Machine-learning estimates, not calculations

With ML-predicted r2SCAN+rVV10, we obtain for the Cu₃Au (111)/NaF (001) interface (remark: this method failed a lab check: a work of adhesion's change between two substrates) a work of separation of 0.4 J/m2.
With ML-predicted r2SCAN+rVV10, we obtain for a film of Pm3̄m TmAu (110) on P6₃mc PbI₂ (0001) [4H polytype] (remark: this method failed a lab check: work of separation) a work of separation of 0.76 J/m2.
Calculations on Fm-3m Cu(100) on P4/mmm CoPt(001) with ML-predicted r2SCAN+rVV10 yield a work of separation of 3.58 J/m2.
Calculations on Fm-3m HoS(100) on Pnma SrSnO3(001) with ML-predicted r2SCAN+rVV10 (remark: this method failed a lab check: work of separation) yield a work of separation of 2.09 J/m2.
Calculations on Im-3m Mo(110) on Cmcm YSi(010) with ML-predicted r2SCAN+rVV10 yield a work of separation of 2.62 J/m2.
Calculations on Fm-3m Pt(100) on P42/mnm FeGa3(001) with ML-predicted r2SCAN+rVV10 (remark: this method failed a lab check: work of separation) yield a work of separation of 4.23 J/m2.
Calculations on P63/m Nb3S4(11-20) on P63/mmc Zr(0001) with ML-predicted r2SCAN+rVV10 yield a work of separation of 2.78 J/m2.
With ML-predicted r2SCAN+rVV10, we obtain for a film of P6₃/mmc V₂GaC (0001) on P3₁21 AlPO₄ (0001) (remark: this method failed a lab check: work of separation) a work of separation of 2.42 J/m2.
Calculations on Cu(001) on MoB2(01−12) (rhombohedral MoB2 structure) with ML-predicted r2SCAN+rVV10 (remark: this method has passed no lab check, and failed one on pairs that react) yield a work of separation of 3.38 J/m2.
With ML-predicted r2SCAN+rVV10, we obtain for a film of Immm Na₂PtO₂ (011) on P4̄3m Cu₃VS₄ (110) a work of separation of 1.05 J/m2.
Calculations on a film of Fm3̄m Ag (111) on R3̄m Bi (0001) with ML-predicted r2SCAN+rVV10 yield a work of separation of 0.97 J/m2.
With ML-predicted r2SCAN+rVV10, we obtain for Im-3m Cs(110) on P4/mmm PdHg(101) a work of separation of 1 J/m2.
Calculations on a film of Fm3̄m BaTe (100) on Pnnm PtO₂ (110) with ML-predicted r2SCAN+rVV10 yield a work of separation of 1.56 J/m2.
With ML-predicted r2SCAN+rVV10, we obtain for a film of P4₂/mnm MoO₂ (101) on Fm3̄m Ni (111) a work of separation of 2.16 J/m2.
With ML-predicted r2SCAN+rVV10, we obtain for a film of Fm3̄m Ag (100) on P6₄22 TaSi₂ (101̄0) a work of separation of 2.2 J/m2.
With ML-predicted r2SCAN+rVV10, we obtain for a film of Fm3̄m ScAs (100) on P3̄m1 Pr₂O₃ (0001) (remark: this method failed a lab check: work of separation) a work of separation of 1.14 J/m2.
Calculations on a film of Fm3̄m NbC (100) on F4̄3m ZnTe (100) with ML-predicted r2SCAN+rVV10 (remark: this method failed a lab check: work of separation) yield a work of separation of 0.91 J/m2.
With ML-predicted r2SCAN+rVV10, we obtain for a film of Pmn2₁ Cu₂HgSiSe₄ (010) on Fm3̄m NaBr (100) a work of separation of 0.25 J/m2.
With ML-predicted r2SCAN+rVV10, we obtain for a film of C2/m Hf₂Te (100) on P4/nmm Ba₂OTe (001) (remark: this method failed a lab check: work of separation) a work of separation of 0.61 J/m2.
With ML-predicted r2SCAN+rVV10, we obtain for a film of Pnma Cr₃C₂ (001) on P4₂/mnm TaO₂ (110) a work of separation of 2.61 J/m2.
Calculations on P63/mmc Co(0001) on R-3m Sr3P2O8(0001) with ML-predicted r2SCAN+rVV10 (remark: this method failed a lab check: work of separation) yield a work of separation of 0.52 J/m2.
Calculations on a film of P6₃/mmc PtSn (101̄0) on I4̄ Zr₃Te (110) with ML-predicted r2SCAN+rVV10 yield a work of separation of 3.7 J/m2.
With ML-predicted r2SCAN+rVV10, we obtain for P-3m1 CaI2(0001) on Fm-3m MgSe(100) a work of separation of 0.21 J/m2.
With ML-predicted r2SCAN+rVV10, we obtain for a film of Fm3̄m TaN (100) on P4/nmm SmSF (001) (remark: this method failed a lab check: work of separation) a work of separation of 1.37 J/m2.
With ML-predicted r2SCAN+rVV10, we obtain for R-3m Sb(0001) on P63/mmc Li3P(10-10) (remark: this method failed a lab check: work of separation) a work of separation of 0.41 J/m2.
Calculations on a film of Fm3̄m Pt (100) on Pm3̄m Sc₃InN (100) with ML-predicted r2SCAN+rVV10 yield a work of separation of 5.04 J/m2.
Calculations on a film of Fddd TiSi₂ (001) on Pm3̄m MgAg (100) with ML-predicted r2SCAN+rVV10 yield a work of separation of 1.98 J/m2.
With ML-predicted r2SCAN+rVV10, we obtain for a film of P4₁2₁2 Ti₅Si₄ (100) on P4₂/nmc Nb₄O₅ (201) a work of separation of 2.72 J/m2.
Calculations on a film of Pnnm In₄Te₃ (010) on F4̄3m InAs (100) with ML-predicted r2SCAN+rVV10 yield a work of separation of 0.44 J/m2.
Calculations on a film of I4/mcm Nb₅Si₃ (101) on I4/mmm TiAl₃ (112) with ML-predicted r2SCAN+rVV10 yield a work of separation of 3.44 J/m2.
With ML-predicted r2SCAN+rVV10, we obtain for a film of Pna2₁ CdP₂ (100) on I4̄ Cu₂ZnSnS₄ (100) a work of separation of 0.68 J/m2.
With ML-predicted r2SCAN+rVV10, we obtain for a film of P6₃/mmc Mo₂GaC (0001) on C2/c SnNb₂O₆ (100) (remark: this method failed a lab check: work of separation) a work of separation of 1.45 J/m2.